Properties predicted by machine learning for materials that may not exist (not first-principles results):

Fe₄Ga₃InPu₂Te₂ in I4̄2d | ML-r²SCAN+rVV10 | ρ: 8.99 g/cm^3
Chinese blue (BaCuSi₄O₁₀) | ML-r2SCAN | ρ: 3.50 g/cm^3
TbH₂₆C₁₈O₁₂F₁₃ in Pmn2₁ | ML-r²SCAN+rVV10 | ρ: 2.09 g/cm^3
CdK₂Cs₂Sb₂ in R3̄m | ML-r²SCAN+rVV10 | ρ: 3.46 g/cm^3
RuNb₂Y in F4̄3m | ML-r2SCAN | ρ: 8.27 g/cm^3
SrAu8Bi3 in R3m | ML-r²SCAN+rVV10 | ρ: 14.9 g/cm^3
S₂Ni₄AlSi₃ in P4mm | ML-r2SCAN | ρ: 4.96 g/cm^3
Bi₂Rh₃S₂ in R3̄m | ML-r2SCAN | ρ: 9.7 g/cm^3
NaLiAl2S4 in Pna21 | ML-r2SCAN | ρ: 2.07 g/cm^3
FeBiC₂ in R3̄m | ML-r2SCAN | ρ: 8.38 g/cm^3
IrBi₆Cu₁₆Sr₅ in P6̄m2 | ML-r²SCAN+rVV10 | ρ: 8.55 g/cm^3
Ni8Si in P21/m | ML-r2SCAN | ρ: 8.74 g/cm^3
Ag₂BaP₄ in Fddd | ML-r2SCAN | ρ: 5.13 g/cm^3
Y2TaC2Cl in P63/mmc | ML-r2SCAN | ρ: 7.07 g/cm^3
GaZr7N8 in Fm-3m | ML-r2SCAN | ρ: 7.09 g/cm^3
PaYS₄ in I4₁/amd | ML-r2SCAN | ρ: 5.52 g/cm^3
Ag₅YSi₃ in Cmcm | ML-r2SCAN | ρ: 7.18 g/cm^3
LiCeS2 in C2/c | ML-r2SCAN | ρ: 3.91 g/cm^3
In₂Pd in Fddd | ML-r2SCAN | ρ: 9.1 g/cm^3
BiCaNaO₄ in P4₁22 | ML-HSE06 | ρ: 5.28 g/cm^3
Sr₅Ge₆Pd₂PtRh₉ in Cmcm | ML-r2SCAN | ρ: 8.44 g/cm^3
Sr3Co2O6 in R-3c | ML-r2SCAN | ρ: 5.57 g/cm^3
CaY₂Sb₄Zn in R3̄m | ML-r2SCAN | ρ: 5.59 g/cm^3
SnSrPo₂ in Pmn2₁ | ML-r²SCAN+rVV10 | ρ: 6.95 g/cm^3